Neural-network predictions (not calculations).

With ML-DFT (r2SCAN), we obtain for SrSc3Fe3CoGe3Pt9 [P-1] an opaque-surface solar absorptance α$_{sol}$ of 43.2 %.
Calculations on LaLiSn2 [I-42m] with ML-DFT (r2SCAN) yield an opaque-surface solar absorptance α$_{sol}$ of 47.9 %.